Estimates, from a fitted model

# ML-estimated refractive index n; ML-estimated linear thermal expansion coefficient [ppm/K]; ML-estimated formation enthalpy [eV atom⁻¹]; ML-estimated compression modulus [GPa]; ML-estimated highest Raman-active frequency [cm⁻¹]
Ge2SN2 = 2.21, 5.5, -0.29, 71, 813
MnCdH2O5 = 2.10, 14.5, -1.19, 50, 2193
Hf2N2Se = 2.89, 7.5, -1.89, 170, 614
MnSb0.98Rh0.02F4O0.08 = 1.60, 16.3, -2.51, 44, 562
K2Na2Nd4Ta2O13 (No. 15) = 1.91, 12.3, -3.15, 90, 763
Li3Al2Ag3F12 = 1.48, 19.5, -2.85, 67, 685
F15FeNa3Y3 = 1.43, 15.9, -3.70, 65, 543
F3NaSr = 1.39, 25.4, -3.70, 55, 375